Estimates, from a fitted model

Meanwhile, the ML-estimated band gap of Ba<sub>3</sub>Al<sub>2</sub>GeS<sub>8</sub> is 3.11 eV.